To the reader: each result here is what a machine-learned model estimates the named functional would give, not a calculation or measurement. Some random noise has been added.

The table lists the estimated HSE06 complex binding energy (sum of the two neutral formation energies minus that of the neutral pair) for a complex of the Hf interstitial and the Pt_Ge substitutional defect at nearest-neighbour separation in SiGe, ordered as zinc blende (the real alloy is random) as about 1.79 eV.
Q: What is the estimated HSE06 binding energy (neutral pair relative to its separate neutral parts, positive if bound) for a complex of the Ta_i defect and the O-on-Ge substitution at nearest-neighbour separation in germanium? A: 3.4 eV.
The entry for Fe at an interstitial site with one Ta atom in an interstitial position as its nearest neighbour in Si (Fd-3m) records the estimated HSE06 defect binding energy (pair and separate parts all uncharged, positive means bound) as 1.06 eV.
Method: estimated HSE06; property: binding energy (energy released when two neutral defects form a neutral pair); structure: the 1NN complex of the Au_Si substitutional defect with vanadium occupying one Si site in SiGe (F-43m); value: about 1.2 eV.
If estimated HSE06 is used for interstitial Cu in the first coordination shell of Ru substituting for Ge in germanium, the resulting pairing energy (isolated neutral defects minus neutral pair, positive if bound) is 1.34 eV.
If estimated HSE06 is used for a defect pair in Si (Fd-3m) with a single Pt atom replacing Si next to the Zr_Si substitutional defect, the resulting binding energy (drop in energy from two distant neutral defects to one neutral pair) is about 1.3 eV.
System: an extra Al atom between lattice sites adjacent to Bi on a host lattice site in germanium; functional: estimated HSE06; pair binding energy (neutral charge states, negative if unbound): 0.3 eV.
The entry for germanium containing F at an interstitial site and the Na-on-Ge substitution as nearest neighbours records the estimated HSE06 neutral complex binding energy as 2.15 eV.
Q: What is the estimated HSE06 complex binding energy (sum of the two neutral formation energies minus that of the neutral pair) for a pair of adjacent defects in SiGe comprising Ca on the Ge sublattice and a single Sc atom replacing Ge? A: 2.01 eV.
For a system consisting of an interstitial Ni atom directly beside the Fe_Si substitutional defect in Si (Fd-3m) (remark: all defects neutral), the estimated HSE06 pair binding energy is about 1.34 eV.
The estimated HSE06 association energy (energy released on pairing, with all species neutral) for Mg on the Ge sublattice next to one Ba atom in place of a host Ge atom in Ge is 2.5 eV.
This section concerns an interstitial Al atom adjacent to the Al interstitial in SiGe (F-43m), whose defect-pair binding energy (all species neutral, positive for attraction) in estimated HSE06 is 0.99 eV.
Estimated HSE06 predicts the pair binding strength (energy by which the neutral pair lies below its separate neutral constituents) for the 1NN complex of a single Cr interstitial with N at an interstitial site in SiGe to be about 1.55 eV.
With the estimated HSE06 functional, the defect binding energy (pair and separate parts all uncharged, positive means bound) for interstitial Sc paired with H at a site normally held by Ge at nearest-neighbour distance in SiGe, ordered as zinc blende (the real alloy is random) works out to about 3.2 eV.
In the case of the Ti_i defect and an interstitial Cl atom in adjacent positions in the Ge (Fd-3m) lattice, the pair binding strength (energy by which the neutral pair lies below its separate neutral constituents) from estimated HSE06 is 0.2 eV.
We report the estimated HSE06 neutral binding energy (referenced to the two isolated neutral defects, positive if pairing is favoured) for H occupying one Ge site as a nearest neighbour of one Y atom in place of a host Ge atom in SiGe (F-43m) as about 2.3 eV.
The estimated HSE06 association energy (energy released on pairing, with all species neutral) for substitutional Ga on the Si site and In substituting for Si in adjacent positions in the silicon lattice is 0.0 eV.
